Approximate values: calculated results with some random noise added.

The value we adopt for the approximate r2SCAN+rVV10 with HSE06 band edges Ev(bottom layer) - Ev(top layer) of the MoSSe/WTe2 vdW heterojunction (remark: this method failed a lab check: barrier for holes) is about 0.62 eV.
With the approximate r2SCAN+rVV10 with HSE06 band edges functional, the Ev(bottom layer) - Ev(top layer) for the HfSe3/PbI2 vdW heterojunction (remark: this method failed a lab check: barrier for holes) works out to -1.0 eV.
The short answer is that the approximate r2SCAN+rVV10 with HSE06 band edges Ev(bottom layer) - Ev(top layer) for the PbBi2Te4/MoTe2 vdW heterojunction (remark: unreliable, as it has next to no gap; this method failed a lab check: barrier for holes) is -0.08 eV.
The approximate r2SCAN+rVV10 with HSE06 band edges result for the Ev(bottom layer) - Ev(top layer) of the Mo0.75W0.25S2/MoSe2 vdW heterojunction (remark: this method failed a lab check: barrier for holes) is 0.6 eV.
For reference, the approximate r2SCAN+rVV10 with HSE06 band edges Ev(bottom layer) - Ev(top layer) for PbI2 on PtSeTe (remark: this method failed a lab check: barrier for holes) is 2.09 eV.
